# Surrogate-model predictions

phosgenite (Pb2(CO3)Cl2)
functional: ML-DFT-r2SCAN
high-frequency relative permittivity: 4.3

melt-quenched amorphous Al0.62Sn0.15Si0.12B0.11O1.64
functional: ML-r2SCAN with HSE06's shift
remark: a learned potential made the glass; this method failed a lab check
estimated band gap energy by the Tauc method: 4.3 eV